The (100) surface of Os2TaAl (Fm-3m) was studied in ML-r2SCAN, where its Ead of H using r²SCAN equals -0.96 eV. Cr₂Ra₁₀Si₃N₄O₁₀ (P1̄) was studied in ML-r2SCAN+rVV10, where its κL (avg., isotopically pure, 300 K, r2SCAN-BTE) equals 1.13 W/(m K). Within ML-HSE06, a Co atom occupying a Zn lattice site (Co_Zn) in ZnTlLiSe₂ (P3m1) (remark: further charges may be stable) is found to have an ε(0/-) − Ev of 1.27 eV. Within ML-r2SCAN, the (101) surface plane of Li₂GeAs₂ (I4₁/amd) is found to have an Ead of H using r²SCAN of 0.03 eV. Within ML-r2SCANh, N₂H₈NaInF₆ (Fm3̄m) is found to have a high-frequency dielectric constant of 2.06. amorphous In64Sn21Mg8Ga7 oxide was studied in ML-r2SCAN (remark: a learned potential made the glass), where its static k value equals 15.3. B₂₂P₄S₃ (C2/m) was studied in ML-r2SCAN, where its static k value equals 7.3. Within ML-r2SCAN+rVV10, the (10-10) surface of Mg3MnTe4 (P-3m1) is found to have a VBM depth below vacuum of 5.38 eV.